Surrogate-model predictions

ML-predicted r²SCAN+rVV10 predicts that a film of P6_3/mmc Hf (0001) on F-43m BP (110) (remark: this method failed a lab check: work of separation) has a work of interfacial separation of 3.6 J m-2.

ML-predicted r²SCAN+rVV10 predicts that a film of Fm-3m CaSe (100) on Fm-3m Rb2Se (110) has a work of interfacial separation of 0.4 J m-2.

ML-predicted r²SCAN+rVV10 predicts that a film of P6/mmm SrPd5 (10-10) on Fm-3m Au (110) has a work of interfacial separation of 2.8 J m-2.

ML-predicted r²SCAN+rVV10 gives a film of I4/mmm Pt2Si (101) on Fm-3m TiC (100) a work of interfacial separation of 2.1 J m-2.

ML-predicted r²SCAN+rVV10 gives the α-MoB-structured WB (110)–Pd (001) interface (remark: this method has passed no lab check, and failed one on pairs that react) a work of separation (WoS) of 4.1 J m-2.

ML-predicted r²SCAN+rVV10 predicts that a film of P4/nmm ZrSiSe (001) on P-1 HfZrO4 (001) [baddeleyite (001)] (remark: this method failed a lab check: work of separation) has a work of interfacial separation of 1.3 J m-2.

ML-predicted r²SCAN+rVV10 predicts that a film of Pm-3m BaMoO3 (100) on I4/mcm W2B (211) has a work of interfacial separation of 3 J m-2.

ML-predicted r²SCAN+rVV10 predicts that a film of Im-3m Nb (110) on Pm-3m CsAu (110) (remark: this method failed a lab check: work of separation) has a work of interfacial separation of 1.5 J m-2.